Estimated by a model fitted to DFT

- cubic Ir(110)/cubic LiBr(110) interface: estimated r2SCAN+rVV10 (remark: this method failed a lab check: work of separation) ideal work of separation 1.08 J m⁻²
- cubic ScS(100)/antifluorite Na2O(110) interface: estimated r2SCAN+rVV10 (remark: this method failed a lab check: work of separation) ideal work of separation 1.46 J m⁻²
- tetragonal ZrH2(101)/hexagonal Nb2AlC(0001) interface: estimated r2SCAN+rVV10 ideal work of separation 3.33 J m⁻²
- Co(0001)/TiAl-terminated Ti3AlC(111) stack: estimated r2SCAN+rVV10 (remark: this method has passed no lab check, and failed one on pairs that react) ideal work of separation 4.65 J m⁻²
- tetragonal Ti4O5(001)/cubic CaTe(100) interface: estimated r2SCAN+rVV10 (remark: this method failed a lab check: work of separation) ideal work of separation 0.85 J m⁻²
- hexagonal NdGa2(10-12)/cubic MgAg(111) interface: estimated r2SCAN+rVV10 ideal work of separation 2.07 J m⁻²
- P63mc CdSe(11-20) on Pna21 ZnSiN2(010): estimated r2SCAN+rVV10 ideal work of separation 0.87 J m⁻²
- I4/mcm Fe2B(001) on Cmc21 WP2(010): estimated r2SCAN+rVV10 ideal work of separation 2.88 J m⁻²